Read every value below as a machine-learned estimate of what the stated method would give, not as a calculation or measurement. Some random noise has been added.

For reference, the ML-HSE06 binding energy (positive if they attract) (between neutral defects) for a Sc-vacancy complex (VSi–ScSi) in Si is about 3.0 eV.
ML-HSE06 binding energy (neutral pair from neutral constituents, energy released on pairing) for the vacancy-calcium pair (V_Si–Ca_Ge) in zinc-blende SiGe (F4̄3m, no. 216, ordered arrangement of the alloy atoms): 3.05 eV.
If ML-HSE06 is used for a defect pair of bismuth replacing germanium and platinum replacing silicon in zinc-blende SiGe (atomically ordered alloy), the resulting binding energy (neutral defects, isolated defects minus complex) is about 1.6 eV.
What does ML-HSE06 give for the pair binding energy for neutral pair from neutral constituents (energy released on pairing) of Cd on Ge's site next to Re on Ge's site in diamond-cubic Ge (Fd-3m)? 0.22 eV.
ML-HSE06 predicts the binding energy (positive if they attract) (between neutral defects) for interstitial Au next to interstitial Pd in diamond-cubic Ge (Fd-3m) to be 1.20 eV.
For a system consisting of a cluster of one B substituted next to a vacancy in diamond-cubic Ge (Fd-3m) with interstitial B attached, the ML-HSE06 trapping energy (energy released when the neutral cluster binds one more neutral interstitial) is 5.39 eV.
Result for interstitial Ni attached to a dopant-vacancy complex of composition P2V in Si (silicon), ML-HSE06 level, interstitial trapping energy (energy before capture minus energy after, neutral charge states throughout): about 3.53 eV.
Note on the complex formed by an oxygen-for-silicon substitution and a platinum interstitial defect in zincblende SiGe (alloy with ordered site occupancy): binding energy (positive if they attract) (between neutral defects) with ML-HSE06 is 2.1 eV.
We consider the defect in Si made by adding the Ni interstitial to a monovacancy with one Ge substituted in its first shell, for which the ML-HSE06 interstitial binding energy (relative to the existing neutral cluster and a distant neutral interstitial, positive if bound) is 3.85 eV.
For interstitial Au next to interstitial N in diamond-cubic Ge (Fd-3m), we find the ML-HSE06 E<sub>b</sub> (neutral pair from neutral constituents, isolated defects minus complex) to be 1.3 eV.
What does ML-HSE06 give for the stepwise interstitial binding energy of the SbV cluster in germanium after capturing an interstitial Ru atom (remark: all defects neutral)? 3.6 eV.
Note on Au on Si's site next to Sb on Si's site in zinc-blende SiGe (F-43m, an ordered alloy): binding energy (positive if they attract) (between neutral defects) with ML-HSE06 is about 1.1 eV.
For interstitial B next to interstitial H in zinc-blende SiGe (F-43m, an ordered alloy), the ML-HSE06 association energy for neutral defects (isolated defects minus complex) is 2.45 eV.
